Estimates, from a fitted model

Be3As2 | ML-estimated high-frequency relative permittivity | 10.7
CGd2O4 (I4/mmm) | ML-estimated high-frequency relative permittivity | 3.77
Cd2H4C4S3N5.82Br0.18O4 | ML-estimated high-frequency relative permittivity | 4.04
MgSi2O5 | ML-estimated high-frequency relative permittivity | 1.89
Na2AgP | ML-estimated high-frequency relative permittivity | 9.4
CsMgF3 | ML-estimated high-frequency relative permittivity | 1.96